Estimated by a model fitted to DFT

When K(110) on a Bi2O3(−101) substrate is calculated with surrogate r2SCAN+rVV10 (remark: this method failed a lab check: a work of adhesion's change between two substrates), the work of separation is 0.7 J/m².